ML estimates for known or invented materials (not first-principles results).

ML-r2SCAN meta-GGA run on Cr4 F12 W1 [I4/mmm], (001) face finished: ionization energy = 4.42 eV
ML-r2SCAN+rVV10 run on Ge2CaBr6 [P-3], (0001) surface finished: ionization energy = 6.80 eV
ML-r2SCAN+rVV10 run on B5 C1 Si1 [Cm], (010) face finished: ionization energy = 5.11 eV
ML-r2SCAN+rVV10 run on CrSbSe [P21/c], (10-2) surface finished: ionization energy = 4.90 eV
ML-r2SCAN+rVV10 run on Ba2YAlS5 [Cmc21], (110) surface finished: ionization energy = 5.10 eV
ML-r2SCAN+rVV10 run on O22 P2 Rb1 Tm1 V6 [P-1], (001) face (remark: 4f levels left out) finished: ionization energy = 7.24 eV
ML-r2SCAN meta-GGA run on C6 Mn2 N6 Ru1 [P-31m], (0001) face finished: ionization energy = 5.95 eV
ML-r2SCAN meta-GGA run on Cu2 Na1 Nb1 Te4 [P-42m], (101) face finished: ionization energy = 4.62 eV
ML-r2SCAN+U+rVV10 run on TiVO4(OH) [P21/c], (100) surface finished: ionization energy = 8.12 eV
ML-r2SCAN meta-GGA run on Co3 S5 Tl1 [C2/m], (20-1) face finished: ionization energy = 4.71 eV
ML-r2SCAN meta-GGA run on Ca1 H1 K3 O8 V2 [P-1], (011) face finished: ionization energy = 5.36 eV
ML-r2SCAN meta-GGA run on Mo1 Na4 O5 [P-1], (011) face finished: ionization energy = 4.45 eV